Estimates for ideal, clean interfaces

With surrogate r2SCAN+rVV10, we obtain for Ni3Ge(111) grown on Zr5Al3C(0001) a work of separation W_sep of 3.8 J/m2.
With surrogate r2SCAN+rVV10, we obtain for Ti3AlC2(0001) grown on Ba2NF(0001) (remark: this method failed a lab check: work of separation) a work of separation W_sep of 1.5 J/m2.
With surrogate r2SCAN+rVV10, we obtain for K2Te(110) grown on AlInP2(100) [zincblende (110)] a work of separation W_sep of 0.6 J/m2.
Calculations on P6/mmm TaB2(10-11) on R-3 Y6WO12(10-11) with surrogate r2SCAN+rVV10 (remark: this method failed a lab check: work of separation) yield a work of separation W_sep of 1.4 J/m2.
Calculations on LaTe(100) grown on cubic GaN(111)A with surrogate r2SCAN+rVV10 (remark: this method failed a lab check: work of separation) yield a work of separation W_sep of 2.3 J/m2.
Calculations on P63/m Nb3Se4(11-20) on F-43m BeS(111)A with surrogate r2SCAN+rVV10 (remark: this method failed a lab check: work of separation) yield a work of separation W_sep of 0.5 J/m2.
With surrogate r2SCAN+rVV10, we obtain for I4/mcm Ir3Si(101) on P-3m1 TiSe2(0001) a work of separation W_sep of 1.4 J/m2.
Calculations on Ag(100) grown on IrGe4(10-10) with surrogate r2SCAN+rVV10 yield a work of separation W_sep of 1.7 J/m2.
Calculations on P-3m1 CaI2(0001) on R-3m KDyS2(10-14) with surrogate r2SCAN+rVV10 yield a work of separation W_sep of 0.2 J/m2.
Calculations on P4/mbm V3B2(201) on Pm-3m ZrRh3(100) with surrogate r2SCAN+rVV10 yield a work of separation W_sep of 5.4 J/m2.
With surrogate r2SCAN+rVV10, we obtain for C49-structured TiSi2(111) covered by Bi(0001) (remark: this method has passed no lab check, and failed one on pairs that react) a work of separation W_sep of 0.7 J/m2.
With surrogate r2SCAN+rVV10, we obtain for Hf5Ge3(10-10) grown on Ir2Si(001) a work of separation W_sep of 4.8 J/m2.